A fitted model's guesses for possibly hypothetical materials (not calculations)

orthorhombic La$_{4}$B$_{2}$N$_{5}$ (Imm2) | ML-r²SCAN | mean linear thermal expansion at 300 K 8.0 ppm/K
monoclinic La$_{10}$Ge$_{4}$Pt$_{6}$O$_{35}$ (P2/c) | ML-r²SCAN, quasi-harmonic to first order | mean linear thermal expansion at 300 K by r2SCAN 6.2 10⁻⁶/K
ScSiS (P3m1) | ML-r²SCAN, quasi-harmonic to first order | mean linear thermal expansion at 300 K by r2SCAN 9.8 10⁻⁶/K
triclinic C$_{13}$H$_{10}$BrN$_{3}$O (P-1) | ML-r²SCAN, quasi-harmonic to first order | mean linear thermal expansion at 300 K by r2SCAN 21.1 10⁻⁶/K
In3Ga2 (Pbcm) | ML-r²SCAN, quasi-harmonic to first order | mean linear thermal expansion at 300 K by r2SCAN 22.6 10⁻⁶/K
monoclinic PdSi$_{7}$O$_{16}$ (C2) | ML-r²SCAN, quasi-harmonic to first order | mean linear thermal expansion at 300 K by r2SCAN 7.6 10⁻⁶/K
trigonal BaMg$_{5}$Ga$_{3}$ intermetallic (P-3) | ML-r²SCAN, quasi-harmonic to first order | mean linear thermal expansion at 300 K by r2SCAN 19.2 10⁻⁶/K
HgMgTe2 (R3m) | ML-r²SCAN+rVV10 | mean linear thermal expansion at 300 K 4.3 ppm/K
Zr6FeMg2 (P-62m) | ML-r²SCAN, quasi-harmonic to first order | mean linear thermal expansion at 300 K by r2SCAN 9.8 10⁻⁶/K
rhombohedral Sc$_{4}$TiS$_{8}$ (scandium titanium sulfide) (R-3m) | ML-r²SCAN, quasi-harmonic to first order | mean linear thermal expansion at 300 K by r2SCAN 16.6 10⁻⁶/K
orthorhombic GdGaO$_{3}$ (gadolinium orthogallate) (Pnma) | ML-r²SCAN | mean linear thermal expansion at 300 K 7.9 ppm/K
hexagonal FeN (iron mononitride) (P6$_{3}$mc) | ML-r²SCAN | mean linear thermal expansion at 300 K 3.0 ppm/K